Output of a DFT surrogate.

MnZnSi3Ge (space group P-3m1); ML-r²SCAN, quasi-harmonic to first order; mean linear thermal expansion at 300 K by r2SCAN 9.7 10⁻⁶/K